Learned estimates of DFT results for real and hypothetical materials:

Calculations on the Cu (111) [Fm-3m]/TbPO4 (110) [I4_1/amd] interface with ML-r²SCAN+rVV10 (remark: this method failed a lab check) yield a separation work of 0.7 J/m2.

Calculations on the Cu2O (110) [Pn-3m]/ZnS (100) [F-43m] interface with ML-r²SCAN+rVV10 (remark: this method failed a lab check) yield a separation work of 1.4 J/m2.

With ML-r²SCAN+rVV10, we obtain for the YbSi2 (10-11) [P6/mmm]/CdSe (110) [F-43m] interface (remark: this method failed a lab check) a separation work of 0.8 J/m2.

With ML-r²SCAN+rVV10, we obtain for Fm-3m Pt(100) on I-4 Cu2ZnSnS4(001) (remark: this method failed a lab check) a separation work of 2.4 J/m2.

With ML-r²SCAN+rVV10, we obtain for the MgF2 (100) [P4_2/mnm]/Nb3Au (100) [Pm-3n] interface (remark: this method failed a lab check) a separation work of 1.0 J/m2.

Calculations on I-42m Cu2WS4(001) on Pmc21 InGaN2(110) [wurtzite (10-10)] with ML-r²SCAN+rVV10 (remark: this method failed a lab check) yield a separation work of 0.5 J/m2.

With ML-r²SCAN+rVV10, we obtain for P-6m2 WN(10-10) on Amm2 BaTiO3(010) (remark: this method failed a lab check) a separation work of 1.1 J/m2.

Calculations on the Ti2AlC (0001) [P6_3/mmc]/LaCu2 (0001) [P6/mmm] interface with ML-r²SCAN+rVV10 (remark: this method failed a lab check) yield a separation work of 4.0 J/m2.

With ML-r²SCAN+rVV10, we obtain for the Ta2B (001) [I4/mcm]/Ca3BiN (100) [Pm-3m] interface (remark: this method failed a lab check) a separation work of 2.2 J/m2.

Calculations on the ErAs (100) [Fm-3m]/Sr2Ta2O7 (010) [Cmcm] interface with ML-r²SCAN+rVV10 (remark: this method failed a lab check) yield a separation work of 0.8 J/m2.

Calculations on the YSi2 (001) [I4_1/amd]/MoSe2 (0001) [P6_3/mmc] interface, coincidence cell 2 with ML-r²SCAN+rVV10 (remark: this method failed a lab check) yield a separation work of 0.4 J/m2.

Calculations on the YScO3 (001) [Pnma]/Bi (0001) [R-3m] interface with ML-r²SCAN+rVV10 (remark: this method failed a lab check) yield a separation work of 0.4 J/m2.